This document contains no calculations or measurements, only machine-learned estimates of what each named method would give. Some random noise has been added.

The table lists the ML-estimated HSE06 binding energy (separated minus paired, all defects neutral) for the P-on-Hf substitution and interstitial Cu on neighbouring sites in hafnon, HfSiO4 as 4.0 eV.
At the ML-estimated r2SCAN level, the relaxed work of separation (cost per unit area of detaching the film, with the impurity on the more favourable face) for the In(101)/Hf-ended orthorhombic perovskite-type SrHfO3(101) interface after the addition of S at 9.0 atoms per nm² (remark: not checked against measurements) is 0.3 J/m².
The ML-estimated r2SCAN+rVV10 prediction for the work of separation after relaxation of Bi2O3(-101) (bismite structure) covered first with F at 1/4 monolayer coverage and then with Ni(111) (remark: this method failed a lab check: a work of adhesion's change between two substrates) is about 0.9 J/m².
Our ML-estimated r2SCAN+rVV10 estimate of the relaxed separation work for Ti(0001) bonded to rhombohedral trifluoride-type AlF3(10-10) with P at an areal density of 7.5 nm^-2 in between (remark: this method failed a lab check: a work of adhesion's change between two substrates) is about 1.19 J/m2.
The relaxed separation work obtained with ML-estimated r2SCAN for Os(0001) deposited over N at an areal density of 12.6 nm^-2 on ε-TaN-type TaN(10-11) (remark: not checked against measurements) is 1.8 J/m².
If ML-estimated HSE06 is used for the complex formed when the Zr_i defect joins the Mg3V cluster in Si (Fd-3m), the resulting interstitial trapping energy (energy before capture minus energy after, neutral charge states throughout) is about 1.7 eV.
Within ML-estimated HSE06, the pairing energy (isolated neutral defects minus neutral pair, positive if bound) for the V_Ga defect and Au on the Ga sublattice in adjacent positions in the GaP (F-43m) lattice comes to 0.11 eV.
Property: relaxed interfacial work of separation; system: Cu(001) bonded to TiSi-ended Ti5Si3(10-11) (Mn5Si3 structure) with 1/4 ML of Cl in between (remark: not checked against measurements); ML-estimated r2SCAN value: about 1.0 J/m2.
ML-estimated HSE06 total vacancy-dopant binding energy for the vacancy-dopant cluster Se3V in germanium (remark: all defects neutral): 6.8 eV.
